Calculated results with some random noise added

Q: What does approximate HSE06 give for the Si_Ga-Zn_Ga complex in zinc-blende GaP (space group F-43m)?
A: The neutral-state association energy is 2.29 eV.

Task: estimate the approximate HSE06 result for Si on Hf's site next to a vacancy of O in polar orthorhombic HfO2.
Answer: -3/-4 level below the conduction band minimum 0.53 eV

Task: estimate the approximate r2SCAN result for Cl substituting O and migrating via a O vacancy in the +3 charge state in α-Al2O3.
Answer: migration barrier (in all three dimensions) 2.04 eV

Task: estimate the approximate HSE06 result for the O_C-Ti_Si complex in 4H-SiC.
Answer: Fermi-level-dependent binding energy at mid-gap 1.03 eV

Q: What does approximate HSE06 give for a nearest-neighbor pair of interstitial Ga and In on the Ga site in wurtzite GaN (remark: the host may rearrange around In_Ga–Ga_i(-1))?
A: The association energy for In_Ga(0) + Ga_i(+1) + 2 e⁻ → In_Ga–Ga_i(-1) is 0.19 eV.

Q: What does approximate HSE06 give for the Ta_Hf-O_i pair in HfZrO4 (space group Pc) (an ordered alloy)?
A: The reaction energy gain for Ta_Hf(+1) + O_i(0) → Ta_Hf–O_i(+1) is -0.27 eV.

Q: What does approximate r2SCAN give for interstitially diffusing N with charge 0 in C (space group Fd-3m) (diamond-cubic, unpaired electrons: 1)?
A: The hopping barrier for long-range diffusion (in all three dimensions) is 2.37 eV.

Task: estimate the approximate HSE06 result for a complex of the Li_Zn substitutional defect and N on the O sublattice at nearest-neighbour separation in wurtzite ZnO (remark: the host may rearrange around Li_Zn–N_O(+2)).
Answer: +2/-1 thermodynamic level (from VBM) 0.89 eV

Q: What does approximate HSE06 give for S on Si's site next to Zn on Si's site in silicon?
A: The +1/0 ionization level above the VBM is 0.19 eV.

Q: What does approximate HSE06 give for Hf atom at an interstitial site, q = +2 in AlN (wurtzite)?
A: The migration barrier (within the (0 0 1) plane) is 2.54 eV.